According to ML-r2SCAN+rVV10 with HSE06 band edges, ZrO2(100) [Pca2_1] grown on Se(10-10) [P3_121] has a valence offset (film less substrate) of -2.43 eV.

According to ML-DFT (r2SCAN), a dilute Zr dopant in face-centered tetragonal indium metal has a heat of solution from its element of -0.50 eV.

At the ML-r2SCAN+rVV10 level, Cd(0001) deposited on NbB(010) (remark: this method failed a lab check) shows a work of separation of 2.73 J/m².

According to ML-DFT (r2SCAN), amorphous 72.4Y2O3–27.6HfO2 (mol%) (remark: a learned potential made the glass) has a static dielectric constant of 18.8.

At the ML-r2SCAN+rVV10 with HSE06 band edges level, Sb vacancy in Y3Au3Sb4 (I-43d) (in the growth that favours it most) (remark: further charges may be stable) shows a formation energy with Fermi level in mid gap of 2.12 eV.

At the ML-r2SCAN, quasi-harmonic to first order level, face-centered cubic thorium shows a mean linear thermal expansion at 300 K by r2SCAN of 10.9 10⁻⁶/K.

At the ML model of a learned potential level, amorphous Si79La21 oxynitride with 16% N shows a density of 3.33 g/cm³.

At the ML-DFT (r2SCAN) level, RaZnScF7 (P21/c) shows an electronic permittivity of 2.44.

At the ML-DFT (r2SCAN) level, monoclinic Bi7V24AsO72 (C2) shows an electronic permittivity of 4.20.

At the ML-DFT (r2SCAN) level, hexagonal cobalt metal (10-12) (P6_3/mmc) shows a surface energy of 2.55 J/m².

At the ML-r2SCAN+rVV10 level, Ccce AuSn4(010) on R-3c Zr3O(0001) (remark: this method failed a lab check) shows a work of separation of 2.95 J/m².

At the ML-DFT (r2SCAN) level, cubic La3LuHf2Mg6 (210) (Fm-3m) shows a surface energy of 1.09 J/m².

According to ML-r2SCAN+rVV10 with HSE06 band edges, a Pt(100) [Fm-3m] contact to LiZnP(110) [F-43m] (remark: this method failed a lab check) has an electron barrier of 0.88 eV.

According to ML-r2SCAN+U, monoclinic Ba31YO31N (C2/m) has a shear modulus of 35.9 GPa.

At the ML-DFT (r2SCAN) level, rhombohedral Ni2SnPbO6 (R-3) shows a shear modulus of 72 GPa.

According to ML-r2SCAN+rVV10, a film of AgYTe2(101) [P-42_1m] on P(010) [Cmce] (remark: this method failed a lab check) has a work of separation of 0.27 J/m².